Surrogate-model predictions

| formula | functional | remark | work of separation [J/m^2] |
|---|---|---|---|
| Fe₂B(001)/Ta₄N₅(001) interface | estimated r2SCAN+rVV10 | - | 2.7 |
| Ti₂N(110)/RbCaF₃(100) interface | estimated r2SCAN+rVV10 | this method failed a lab check: work of separation | 0.9 |
| P-3m1 MgCl2(0001) on R-3m Ba3Nb2O8(0001) | estimated r2SCAN+rVV10 | - | 0.2 |
| ZrRh₃(110)/Sr₂Ru₃O₁₀(101̄) interface | estimated r2SCAN+rVV10 | - | 4.4 |
| LaNi₂(111)/TlSbTe₂(0001) interface | estimated r2SCAN+rVV10 | this method failed a lab check: work of separation | 1.7 |
| Fm-3m HfN(100) on Pm-3m NbO(100) | estimated r2SCAN+rVV10 | - | 2.5 |
| NbP(103)/tetragonal PbTiO₃(100) interface | estimated r2SCAN+rVV10 | this method failed a lab check: work of separation | 1.1 |
| ZrIr₃(100)/Ba₂CaWO₆(110) interface | estimated r2SCAN+rVV10 | this method failed a lab check: work of separation | 1.7 |
| AlB₂(101̄1)/LaSn₃(110) interface | estimated r2SCAN+rVV10 | - | 1.5 |
| Sr₂Nb₅O₉(001)/ZnTe(110) interface | estimated r2SCAN+rVV10 | this method failed a lab check: work of separation | 0.7 |
| Fm-3m K2Te(111) on P-3m1 Mg3Sb2(0001) | estimated r2SCAN+rVV10 | - | 0.7 |
| P-4m2 InGaAs2(112) [zincblende (110)] on P63/mmc WSe2(0001) | estimated r2SCAN+rVV10 | - | 0.3 |
| LaNi₂(111)/ScSi(001) interface | estimated r2SCAN+rVV10 | - | 2 |
| NbRu(101)/AlN(112̄0) interface | estimated r2SCAN+rVV10 | this method failed a lab check: work of separation | 2.9 |
| Fm-3m Ir(100) on I41/a CaMoO4(101) | estimated r2SCAN+rVV10 | this method failed a lab check: work of separation | 0.9 |
| SrHg(100)/NdB₃O₆(101̄) interface | estimated r2SCAN+rVV10 | this method failed a lab check: work of separation | 1.1 |
| YPt₂(111)/YbPd(111) interface | estimated r2SCAN+rVV10 | - | 3.1 |
| Sc₅Si₃(101̄0)/MoB₂(101̄4) interface | estimated r2SCAN+rVV10 | - | 3.8 |
| Pm-3m KTaO3(110) on Pnma LaScO3(001) | estimated r2SCAN+rVV10 | - | 2.9 |
| SrTl(110)/NaLuS₂(101̄4) interface | estimated r2SCAN+rVV10 | this method failed a lab check: work of separation | 0.7 |
| Cu₂CdSnTe₄(001)/RbMnF₃(100) interface | estimated r2SCAN+rVV10 | - | 0.5 |
| ScAuSn(100)/Te₂SO₇(010) interface | estimated r2SCAN+rVV10 | - | 0.8 |
| ZrMo₂(100)/LiBr(100) interface | estimated r2SCAN+rVV10 | this method failed a lab check: work of separation | 0.9 |
| Ba₂ZnN₂(101)/SrF₂(111) interface | estimated r2SCAN+rVV10 | - | 0.3 |
| Cu(100)/ZnSiN₂(100) interface | estimated r2SCAN+rVV10 | this method failed a lab check: work of separation | 2.1 |
| NdGa₂(101̄2)/CuInSe₂(110) interface | estimated r2SCAN+rVV10 | this method failed a lab check: work of separation | 1.7 |
| NbB(111)/Mg(101̄1) interface | estimated r2SCAN+rVV10 | - | 2.5 |
| Fm-3m VH2(111) on Pm-3m Ni3Si(111) | estimated r2SCAN+rVV10 | - | 2.8 |
| CoAl(110)/Hf₅Si₃(101̄0) interface | estimated r2SCAN+rVV10 | - | 4.1 |
| TaC(100)/Cu₃Sn(001) interface | estimated r2SCAN+rVV10 | - | 1.6 |
| BaAgSb(112̄0)/RbHoSe₂(101̄4) interface | estimated r2SCAN+rVV10 | - | 0.6 |
| P21212 Pd7Se4(010) on Fm-3m YSb(100) | estimated r2SCAN+rVV10 | - | 1.8 |